Compound	Symmetry	Case	Theory	Remark	(+/0) defect level above the top of the valence band [eV]
MgB9N	R-3m	Se on N's site	ML-r2SCAN with HSE06 band edges	further charges may be stable	2.42